Rough figures, taken from calculations and perturbed at random

HfZrO4 (Pc), Sr-on-Hf substitution and the W-on-Hf substitution side by side, an ordered alloy | approximate HSE06 (remark: the host may rearrange around Sr_Hf–W_Hf(+2)) | +2/0 charge-state transition energy above the VBM 0.53 eV
monoclinic HfO2, S on the O site paired with an O atom at an interstitial site | approximate HSE06 (remark: S_O–O_i(+6) has rearranged away from the named sites; S_O–O_i(+6) may not be converged; S_O–O_i(+4) has rearranged away from the named sites) | energy of the +6/+4 transition above the valence band top 0.86 eV